# Surrogate-model predictions for materials that may not exist (not simulated directly)

Formula; Theory; Remark; Band offset VBM(SrSn0.25Ti0.75O3) − VBM(NaTaO3) [eV]
SrSn0.25Ti0.75O3/NaTaO3 on KTaO3(001); an ML model of a dielectric-dependent hybrid with spin–orbit coupling; this method failed a lab check; 0.17